Estimated by a model fitted to DFT

Compound & Method & Remark & Ideal work of separation [J/m²] \\
\hline
Ni(111) on TaC(110) (rock salt structure) & ML-predicted r2SCAN+rVV10 & this method has passed no lab check, and failed one on pairs that react & 4.6 \\
TbMg (111)/Rh (100) interface & ML-predicted r2SCAN+rVV10 & - & 4.3 \\
ScSb (100)/AcOBr (001) interface & ML-predicted r2SCAN+rVV10 & this method failed a lab check: work of separation & 0.6 \\
LaPt2 (100)/Rh (110) interface & ML-predicted r2SCAN+rVV10 & - & 3.8 \\
hexagonal La (0001)/KCl (100) interface & ML-predicted r2SCAN+rVV10 & this method failed a lab check: work of separation & 0.4 \\
MnPt (110)/LaMg3 (110) interface & ML-predicted r2SCAN+rVV10 & - & 2.9 \\
Fm-3m Cu(100) on P63/mmc Zr3Al3C5(0001) & ML-predicted r2SCAN+rVV10 & - & 2.8 \\
Na2PtO2 (001)/LaTaO4 (001) interface & ML-predicted r2SCAN+rVV10 & - & 1.1 \\
Ir (100)/YIr2 (110) interface & ML-predicted r2SCAN+rVV10 & - & 4.7 \\
Pm-3m TiTc(111) on Fm-3m CoSi2(111) & ML-predicted r2SCAN+rVV10 & - & 4.7 \\
Ibam Ti6Ge5(011) on P4mm BaTiO3(210) & ML-predicted r2SCAN+rVV10 & this method failed a lab check: work of separation & 2.6 \\
Pm-3m NiAl(110) on Cmcm HfTe5(010) & ML-predicted r2SCAN+rVV10 & - & 0.7 \\